These calculated values have been blurred a little, so none is exact.

For an O-site vacancy in ordered Hf₀.₅Zr₀.₅O₂ (Pc, #7, ordered alloy structure), the approximate DFT-HSE06 charge-state transition level (+1/0) under the CBM is 1.65 eV.
[approximate HSE06 with spin–orbit coupling] The valence band offset ΔEv (positive if lower in In₀.₂₅Al₀.₇₅As) for In0.6875Al0.3125P/In0.25Al0.75As on GaAs(001) is -0.3 eV.
The ΔΦBn obtained with approximate r²SCAN (VASP, unrelaxed, k points: 2) for B_Ge at the a-Ti₀.₅₀(Si,Ge)0.50/Si₀.₅Ge₀.₅ contact (plane 4, site 3, 3 Ge + 1 Si neighbours, sample 3) is 0.6 eV.
Note on an interfacial Se_Ge or Se_Si defect in the Ge/Si(111) heterostructure (impurity sheet density 1.95×10¹⁴ cm⁻²): relative energy (Si site in the 2nd Si atomic layer vs. main interface site) with approximate DFT-r2SCAN is about 0.01 eV.
[approximate r²SCAN+rVV10 with HSE06 band edges] The conduction band offset ΔEc (positive if lower in KNdS₂) for cubic Y₃Al₅O₁₂(100) on a rhombohedral KNdS₂(101̄4) substrate (remark: 4f levels left out) is about -0.16 eV.
If you need the Eb for (F_{O}–P_{Si}) (q = -4) formed from F_{O} (q = -1) + P_{Si} (q = -3) (isolated defects minus complex) for O-site F neighboring Si-site P in HfSiO₄ (hafnium silicate) (I4₁/amd, #141) (remark: the host may rearrange around F_O(-1); some electrons of P_Si(-3) may be the host's own), approximate DFT-r2SCAN gives about 1.8 eV.
Question: For Hf-site Nb neighboring Hf-site Y in baddeleyite-type hafnium oxide, what is the charge-state transition level (+1/0) under the CBM in approximate DFT-HSE06? Answer: 5.6 eV.
The short answer is that the approximate DFT-r2SCAN lowest energy found at a separation of 5.45 Å relative to the nearest-neighbor pair (charge state 0) for As on a lattice site neighboring In on a lattice site in diamond cubic silicon is about 0.58 eV.
